{"formula": "Ga₉Ag₉Te₃Se₇S₈", "sg": "P2/c, monoclinic", "xc": "ML-r2SCAN", "electron-polaron mass m_pol [mₑ]": 0.188}
{"formula": "K₆AlBiAs₂", "sg": "P4/nmm, tetragonal", "xc": "ML-r2SCAN+rVV10 shifted to the HSE06 gap", "estimated optical absorption onset relative to Eg [eV]": 0.390}
{"formula": "P-3m1 Co2AlSi2(0001) on I4/mmm ZrAl3(001)", "xc": "ML-r2SCAN+rVV10", "work function difference (film minus the substrate) [eV]": 0.83}
{"formula": "Ca₃Ni₂Sn₃", "sg": "Cmcm, orthorhombic", "xc": "ML-r2SCAN", "interband part of Im ε(ω) at a photon energy of 1.25 eV": 16.4}
{"formula": "Zr₃Cu₃Bi₄", "sg": "I-43d, cubic", "xc": "ML-r2SCAN", "Eb (hole polaron) [meV]": 4.7}
{"formula": "Cu₂Pt₆In", "sg": "C2/m, monoclinic", "xc": "ML-r2SCAN", "solar-weighted absorptance of an optically thick sample [%]": 30.2}
{"formula": "Hf₆CuNiRh₄", "sg": "P4/mmm, tetragonal", "xc": "ML-r2SCAN", "interband part of Im ε(ω) at a photon energy of 1 eV": 29.3}
{"formula": "Mn₂Co₄Ni₁₉Ru₇", "sg": "Pm, monoclinic", "xc": "ML-r2SCAN", "Debye temperature [K]": 470}
{"formula": "AgCd₁₄In", "sg": "P4/mmm, tetragonal", "xc": "ML-r2SCAN", "max. plasma freq. [eV]": 8.21}
{"formula": "Na2NiGaO4", "sg": "P2/m", "xc": "ML-r2SCAN+U", "magnetic moment per atom [Bohr magnetons per atom]": 0.109}
{"formula": "MgP₂", "sg": "I4₁22, tetragonal", "xc": "ML-r2SCAN and r2SCAN+rVV10", "max. polar LO freq. [cm-1]": 467}
{"formula": "La₄AlNi₂", "sg": "C2/m, monoclinic", "xc": "ML-r2SCAN", "average volume per atom [Å^3/atom]": 26.4}
{"formula": "ReSi₂", "sg": "P6₂22, hexagonal", "xc": "ML-r2SCAN", "optical dielectric constant (real part, 633 nm)": 22.1}
{"formula": "Cr₂In₂Fe₄MoPt₂₇", "sg": "R-3, rhombohedral", "xc": "ML-r2SCAN", "interband part of Im ε(ω) at a photon energy of 2 eV": 34.4}
{"formula": "CsCl-type PrHg (110) on a cubic BAs (100) substrate", "xc": "ML-r2SCAN+rVV10 with HSE06 band edges", "remark": "this method failed a lab check; 4f levels left out", "p-type Schottky barrier [eV]": 0.43}
{"formula": "Cs₂Sc₅Tl₃Ge₅Te₁₅", "sg": "P-1, triclinic", "case": "Ge monovacancy, in the growth environment that most promotes this defect", "xc": "ML-r2SCAN with HSE06 band edges", "remark": "further charges may be stable", "charge-state -1 formation energy (EF at the VB maximum) [eV]": 1.14}